Surrogate-model predictions for known or invented materials

Calculations on orthorhombic SiH₁₄C₃₀S₃N₆ in Cmmm with ML-r²SCAN+rVV10 yield a mean electron effective mass of 1.7 electron masses.

Calculations on 1L-WS₂ in contact with CuZn(110) with ML-r²SCAN+rVV10 with HSE06 band edges (remark: this method failed a lab check) yield an electron barrier of 0.6 eV.

With ML-RPBE, we obtain for the (011̄3) surface plane of trigonal Ge₃PW₃N₄ in P3m1 an adsorption energy of H by RPBE of -0.7 eV.

With ML-r²SCAN+rVV10 with HSE06 band edges, we obtain for monolayer GeS on 1T-TaS2 (remark: this method failed a lab check) an electron barrier of 1.9 eV.

With ML-hybrid DFT (HSE06), we obtain for non-crystalline SiYLaTiOxNy (Si:Y:La:Ti = 79:12:4:5, O:N = 95:5) (remark: a learned potential made the glass) an estimated gap with tail states of 4.4 eV.

Calculations on RbPaAs2 in R-3m with ML-r²SCAN and r²SCAN+rVV10 yield an electronic permittivity of 9.

Calculations on the TiCoSb(100)/Ge(110) interface with ML-r²SCAN+rVV10 with HSE06 band edges yield a valence offset (film less substrate) of -0.9 eV.

With ML-DFT (r2SCAN), we obtain for rhombohedral lanthanum manganese sulfide (La₂Mn₂S₇) in R3̄c a bulk modulus of 76 GPa.

With ML-r²SCAN+rVV10, we obtain for monoclinic lanthanum nitride (La₃N₂) in C2/m an estimated band gap of 0.0 eV.

With ML-DFT (r2SCAN), we obtain for cubic silver mercury bromide (Ag₆HgBr₈) in Fm3̄m a formation energy of -0.5 eV per atom.

Calculations on Ca2Ga2Sn2O9 in Pbcn with ML-hybrid DFT (HSE06) yield an estimated band gap of 4.3 eV.

Calculations on 1L-SnO in contact with CuZn(110) with ML-r²SCAN+rVV10 with HSE06 band edges (remark: this method failed a lab check) yield an electron barrier of 1.4 eV.

With ML-r²SCAN+rVV10, we obtain for the (101̄) surface plane of monoclinic lanthanum magnesium tantalum oxide (LaMg₂TaO₆) in P2₁ an ionization potential of 6.0 eV.

With ML-r²SCAN+rVV10, we obtain for rhombohedral Ba₆N₂Po₃ in R3̄c a bulk modulus of 32 GPa.

With ML-DFT (r2SCAN), we obtain for an isolated Sr solute atom in tetragonal elemental tin in I4₁/amd a heat of solution from its element of -1.2 eV.

Calculations on orthorhombic gadolinium tin oxide (Gd₂SnO₅) in Pnma with ML-r²SCAN and HSE06 yield an electronic permittivity of 3.9.